Estimates for ideal, clean interfaces

With estimated r²SCAN+rVV10, we obtain for Y2C3(100) [I-43d] with a MnIr(110) [P4/mmm] overlayer a W_sep of 2.9 J/m^2.
With estimated r²SCAN+rVV10, we obtain for Pnnm NiSb2(101) on R3m Ga3PO7(11-20) (remark: this method failed a lab check: work of separation) a W_sep of 1.5 J/m^2.
Calculations on LaRhO3(100) [Pnma] with a LaCuO3(11-20) [R-3c] overlayer with estimated r²SCAN+rVV10 (remark: this method failed a lab check: work of separation) yield a W_sep of 3.2 J/m^2.
Calculations on Immm V3B4(001) on P4132 Mo3Al2C(100) with estimated r²SCAN+rVV10 yield a W_sep of 5.6 J/m^2.
With estimated r²SCAN+rVV10, we obtain for TiAlN2(001) [P4/mmm] [rock salt (100)] with a TaSi2(0001) [P6422] overlayer a W_sep of 2.9 J/m^2.
Calculations on FeGa3(101) [P42/mnm] with a TaN(100) [Fm-3m] overlayer with estimated r²SCAN+rVV10 (remark: this method failed a lab check: work of separation) yield a W_sep of 2.2 J/m^2.
Calculations on Er(10-11) [P63/mmc] with a Pt(111) [Fm-3m] overlayer with estimated r²SCAN+rVV10 yield a W_sep of 5.3 J/m^2.
Calculations on Pm-3m LaZn(110) on P-3m1 Ni2In3(0001) with estimated r²SCAN+rVV10 yield a W_sep of 2.3 J/m^2.
With estimated r²SCAN+rVV10, we obtain for ZrO2(101) [P42/nmc] with a Co2B(110) [I4/mcm] overlayer (remark: this method failed a lab check: work of separation) a W_sep of 2 J/m^2.
Calculations on CaAl4O7(100) [C2/c] with a ScB12(111) [Fm-3m] overlayer with estimated r²SCAN+rVV10 (remark: this method failed a lab check: work of separation) yield a W_sep of 1.4 J/m^2.
With estimated r²SCAN+rVV10, we obtain for Cmcm Nb2B3(010) on Fm-3m LiCl(100) (remark: this method failed a lab check: work of separation) a W_sep of 0.5 J/m^2.
With estimated r²SCAN+rVV10, we obtain for TlBr(110) [Pm-3m] with a Ti3B4(001) [Immm] overlayer (remark: this method failed a lab check: work of separation) a W_sep of 1.1 J/m^2.